Predictions of a model fitted to DFT for known or invented materials (not simulated directly).

an ML model of a dielectric-dependent hybrid + SOC run on YAl0.25In0.75O3/LaScO3 on BaZr0.75Sn0.25O3(001) (remark: this method failed a lab check) finished: valence band step from the second layer to the first layer = 0.07 eV
ML-DFT (r2SCAN) run on K2Rb2TePd3Se7 [#14] finished: G = 10.0 GPa
ML-r2SCAN+rVV10 with HSE06 band edges run on monolayer α-In2Se3 (octahedral In down) on Pd(100) (remark: this method failed a lab check) finished: Schottky barrier height for electrons = -0.15 eV
ML-DFT (r2SCAN) run on (110) Co5Ta5Si3P3 surface [#25] finished: work function = 4.33 eV
ML-r2SCAN+rVV10 run on (100) BiRhTe surface [#198] finished: valence band maximum below the vacuum level = 4.69 eV
an ML model of a dielectric-dependent hybrid + SOC run on LaSc0.25Ga0.75O3–PbGe0.75Hf0.25O3 heterointerface, coherently strained to (001)-oriented Sr0.5Pb0.5Zr0.25Ti0.75O3 (remark: this method failed a lab check) finished: valence band step from the second layer to the first layer = -0.88 eV
ML-DFT (r2SCAN) run on Ga2AsP(001)–Pd5B2 interface finished: interfacial energy per unit area (γ_int) = 0.60 J m-2
ML-r2SCAN+rVV10 run on Na2Sr(SO3)2·2H2O [P-1] (remark: without LO-TO splitting) finished: highest phonon wavenumber at q = 0 (without LO–TO splitting) = 3585 cm-1
ML-r2SCAN+rVV10 run on CuZn(110) coating on LiF(001) (remark: this method failed a lab check) finished: interface separation energy = 0.31 J m-2
ML-r2SCAN+rVV10 run on amorphous silicon aluminum lanthanum oxynitride (Si0.64Al0.18La0.18O0.763N0.705) (remark: a learned potential made the glass) finished: formation energy E_f = -2.22 eV/atom
ML-DFT (r2SCAN) run on (100) Ir3Mo surface [#59] finished: work function = 5.25 eV
an ML model of a dielectric-dependent hybrid + SOC run on Sr0.5Ba0.5TiO3–BaSnO3 heterointerface, coherently strained to (001)-oriented LaYO3 (remark: this method failed a lab check) finished: conduction band step from the first layer to the second layer = -0.81 eV
ML-GW (G0W0@r2SCAN) run on TiKRbO3 [#15] finished: estimated energy band gap = 6.20 eV
ML-r2SCAN with HSE06's shift run on a-Ta0.44Ti0.32Al0.24Ox (remark: a learned potential made the glass; this method failed a lab check) finished: estimated Tauc-plot optical bandgap = 4.35 eV
ML-r2SCAN+rVV10 with HSE06 band edges run on BaSiN2(010) (Cmce)/LaAlO3(100) (Pm-3m) stack finished: valence band step from the substrate to the film = 2.35 eV
ML-hybrid DFT (HSE06) run on Cu2CdGeSe2S2 [Fmm2], Tb on Cd's site (remark: further charges may be stable; 4f levels left out) finished: transition level ε(+1/0) measured from the VBM = 1.23 eV
ML-DFT (r2SCAN) run on Sr2Si2Ge2Ir3Pd [#123] finished: plasma energy = 3.88 eV
ML-DFT (r2SCAN) run on Al4In5AgGe5Pt3 [#166] finished: E_f = -0.31 eV/atom
an ML model of the study of a defect (r2SCAN, against HSE06's band edges) run on LaTaO4 (lanthanum orthotantalate) [#14], rhodium at an interstitial site (Rh(i)) (remark: further charges may be stable) finished: defect formation energy (DFE) with EF at the center of the band gap, under defect-favoring growth conditions = 2.14 eV
ML-DFT (r2SCAN) run on a-HfO2 with a crystalline Hf3MoC4 metal gate, interfacial oxygen 2 nm⁻² (remark: a learned potential made the glass) finished: unrelaxed work of adhesion = 3.73 J m-2
ML-DFT (r2SCAN) run on (100) Ni3Fe6Hf6P8 surface [#4] finished: work function = 4.15 eV
ML-HSE06 on a learned potential's paths run on K4SnO4 (potassium orthostannate) [#2], tin vacancy diffusion, ion charge: 2, path: the easiest finished: diffusion barrier = 1.41 eV
ML-r2SCAN+rVV10 run on Ba(110) coating on ZrSiO4(101) (remark: this method failed a lab check) finished: interface separation energy = 1.46 J m-2
ML-DFT (r2SCAN) run on Hg4Zn3Mg9O16 [#15], neutral missing mercury atom (v(Hg)), mercury chemical potential at its upper limit finished: formation energy = 1.87 eV
ML-HSEsol run on SnGa7Mg15CuAg8Te32 [#1] finished: E_f = -0.64 eV/atom
ML-r2SCAN+rVV10 run on amorphous Ge27Te53Se20 (remark: a learned potential made the glass) finished: Young's modulus = 18.8 GPa
ML-r2SCAN with HSE06 band edges run on GaN(0001)–La4Rh3 interface (remark: this method failed a lab check) finished: Schottky barrier height for electrons = 0.59 eV
ML-r2SCAN+U run on Cu2TbO4 [#74] finished: E_f = -1.84 eV/atom
an ML model of the study of adsorption in HSE06 (starting from r2SCAN's structures) run on (113) Ga2HgPt6Ag3 surface [#123] finished: hydrogen adsorption energy calculated with the HSE06 hybrid functional = -0.70 eV
ML-DFT (PBEsol) run on MnTi2Si [#225] finished: room-temperature resistivity = 41.0 μΩ·cm
ML-r2SCAN+rVV10 run on Zn21Ga2Te3Pb7S28 [#14] finished: estimated energy band gap = 1.87 eV
ML-r2SCAN+rVV10 run on Cd2MgF6 [#14] finished: E_f = -2.95 eV/atom